Machine-learning estimates for real and hypothetical materials

Crystal	Space group	Functional	Remark	Result
Ca$_4$N	P312	ML-DFT-PBEsol	-	formation energy -0.45 eV/atom
amorphous Hf60La36Nb4 oxide	-	ML-DFT-r2SCAN	a learned potential made the glass	total dielectric constant (electronic + ionic) 21.7
a-HfO$_2$–Zn interface, interfacial oxygen 4.5 nm⁻²	-	ML-DFT-r2SCAN	a learned potential made the glass	work of separation with slabs frozen at the interface geometry 2.83 J/m^2
Si$_2$TiIn	Fm$\bar{3}$m	ML-DFT-PBEsol	-	estimated bandgap 0.00 eV
Ru (10$\bar{1}$1)–single-layer BiOCl interface	-	ML-r2SCAN+rVV10	-	unrelaxed interfacial cleavage energy 0.64 J/m^2
BaV2SeO8	P21/c	ML-DFT-r2SCAN	-	effective hole mass 5.6 m₀
In$_5$As$_4$	P$\bar{3}$m1	ML-optB86b-vdW	-	formation energy -0.14 eV/atom
Ti (10$\bar{1}$1)–single-layer GaS interface	-	ML-r2SCAN+rVV10	-	unrelaxed interfacial cleavage energy 6.29 J/m^2
SnO$_2$ (100) covered by YB$_6$ (110)	-	ML-r2SCAN+rVV10	this method failed a lab check	work of separation (WoS) 2.57 J/m^2
graphite–single-layer BiOCl interface	-	ML-r2SCAN+rVV10 with HSE06 band edges	this method failed a lab check	n-type Schottky barrier height -0.01 eV
TaTi$_4$MnNb$_2$ (101)	I4/mmm	ML-DFT-r2SCAN	-	surface energy γ 2.11 J/m^2
K$_2$PbPaTe$_4$	P2/m	ML-r2SCAN+rVV10	-	formation energy -1.06 eV/atom